Task: estimate the ML-r2SCAN result for LiV3Se4 (P-43m).
Answer: ΔHf -0.87 eV atom⁻¹

Task: estimate the ML-r2SCAN+rVV10 result for the (10-12) GaTe surface (#194).
Answer: ionisation energy 5.07 eV

Q: What does ML-r2SCAN+rVV10 give for melt-quenched amorphous Se0.42Ge0.31S0.27 (remark: a learned potential made the glass)?
A: The gravimetric density is 3.55 g cm⁻³.

Task: estimate the ML-r2SCAN+rVV10 with HSE06 band edges result for rutile-type MgF2(110) covered by CuAu(101).
Answer: φBn 3.19 eV

Task: estimate the ML-r2SCAN with HSE06 band edges result for antisite K on the Sc sublattice (KSc) in KScO2 (#122) (remark: further charges may be stable).
Answer: donor level (+/0) above Ev 1.27 eV

Task: estimate the ML-r2SCAN result for amorphous In38Sn28Ca28Sb6 oxide (remark: a learned potential made the glass).
Answer: static relative permittivity εr 14.6

Q: What does ML-HSE06 + spin-orbit coupling give for the GaSb/In0.5625Ga0.4375As0.5625Sb0.4375 interface, (001) orientation, at the in-plane lattice constant of Al0.9375Ga0.0625As0.4375Sb0.5625 (remark: this method failed a lab check)?
A: The conduction band discontinuity ΔEc (positive if higher in In0.5625Ga0.4375As0.5625Sb0.4375) is -0.68 eV.

Task: estimate the ML-r2SCAN result for Au2Zn4Ga (#12).
Answer: ΔHf -0.12 eV atom⁻¹

Q: What does ML-r2SCAN+rVV10 give for melt-quenched amorphous Si0.58Ba0.27B0.15O1.65 (remark: a learned potential made the glass)?
A: The modulus of elasticity in tension is 48.8 GPa.

Q: What does an ML model of a learned potential give for amorphous As63Sr37 oxynitride with 26% N?
A: The specific mass is 4.25 g cm⁻³.

Q: What does ML-r2SCAN+rVV10 give for RbMgCl3 (Pm-3m)?
A: The hole effective mass is 1.90 m_e.

Q: What does ML-r2SCAN give for ScTaB (#156)?
A: The estimated Eg is 0.00 eV.